Estimates, from a fitted model

ML-estimated band gap energy [eV]:
Rb0.95K0.05H2AsSe4 2.04
BN0.98S0.02 5.77
Ga2Se0.15O2.85 4.27
NbCu3Se0.3S3.7 2.51
Zn0.6Hg0.4Te 0.86
Zn0.8Ba1.2TiSe2S2 1.36
Br8 Ta3 0.72
CuSe0.01W0.99O4 2.36